To the reader: each result here is what a machine-learned model estimates the named functional would give, not a calculation or measurement. Some random noise has been added.

Method: estimated DFT-HSE06; property: association energy (neutral pair from neutral constituents, > 0 is attractive); structure: the (Br_Si–Ptᵢ) defect complex in diamond cubic silicon; value: 2.27 eV.
The value we adopt for the estimated DFT-HSE06 pairing energy (neutral defects, > 0 is attractive) of a substitutional Sr dopant complexed with a substitutional La dopant in diamond cubic elemental silicon is 2.0 eV.
For reference, the estimated DFT-HSE06 binding energy of the complex for neutral defects (energy cost of separating the pair) for Ga on Ge's site next to interstitial O in diamond-cubic Ge (Fd-3m) is 0.7 eV.
In the case of the Fe_i defect added to a complex of one vacancy and four Ga on adjoining lattice sites in diamond-cubic Ge (Fd-3m), the interstitial detachment energy (cost of moving the added interstitial far from the cluster, all species neutral) from estimated DFT-HSE06 is 2.2 eV.
Entry for substitutional niobium on the silicon site complexed with substitutional boron on the silicon site in zinc-blende Si₀.₅Ge₀.₅ (chemically ordered alloy): estimated DFT-HSE06 binding energy of the complex (energy cost of separating the pair) for neutral defects = about 0.9 eV.
We consider the Sb-Re pair (SbSi–ReGe) in zinc-blende Si0.5Ge0.5 (an ordered alloy), for which the estimated DFT-HSE06 association energy (neutral pair from neutral constituents, > 0 is attractive) is 1.4 eV.
The binding energy (positive if they attract) (between neutral defects) for the complex formed by Fe substituting for Si and Fe substituting for Si in zinc-blende Si0.5Ge0.5 (F-43m, #216, an ordered alloy), according to estimated DFT-HSE06, is 0.5 eV.
The binding energy (positive if they attract) (between neutral defects) obtained with estimated DFT-HSE06 for Zr_Ge-Nb_Ge in germanium is 2.2 eV.
According to estimated DFT-HSE06, the trapping energy (energy released when the neutral cluster binds one more neutral interstitial) for an interstitial aluminum atom held at the vacancy-centred Zn4V cluster in diamond-cubic germanium equals 2.96 eV.
Note that the estimated DFT-HSE06 interstitial trapping energy (energy before capture minus energy after, neutral charge states throughout) for the defect in Si-I made by adding a single nitrogen interstitial to the dopant-decorated vacancy Sn3V is 3.4 eV.
The estimated DFT-HSE06 number for the association energy (neutral defects, > 0 is attractive) of Hf on Si's site next to interstitial Mo in diamond cubic Si (Fd-3m) is 1.64 eV.
For the binding energy of the complex (energy released on pairing) for neutral defects of a pair made of an interstitial aluminum atom and an interstitial ruthenium atom (Al_i–Ru_i) in Si, estimated DFT-HSE06 yields 0.8 eV.
The E$_b$ (energy released on pairing) for neutral pair from neutral constituents for As on Si's site next to interstitial vanadium in zinc-blende SiGe (F-43m, an ordered alloy), according to estimated DFT-HSE06, is 0.7 eV.
The estimated DFT-HSE06 prediction for the attachment energy (one extra neutral interstitial joining a neutral cluster, positive if bound) of a dopant-vacancy complex of composition Ga2V in germanium after capturing interstitial zinc is about 3.8 eV.
What does estimated DFT-HSE06 give for the full dissociation energy (cost of separating the cluster into a vacancy and individual dopants, all neutral) of a complex of one vacancy and one Te and one Se on adjoining lattice sites in diamond cubic Si (Fd-3m)? about 6.11 eV.
In the case of the dopant-decorated vacancy SeB2V in diamond cubic Si, the total complex binding energy (summed formation energies of the neutral constituents minus that of the neutral cluster) from estimated DFT-HSE06 is 3.9 eV.
